NbK$_{3}$Te$_{2}$Se$_{2}$ (100) [Fmm2] was studied in ML-r2SCAN+rVV10, where its ionization potential equals 4.86 eV.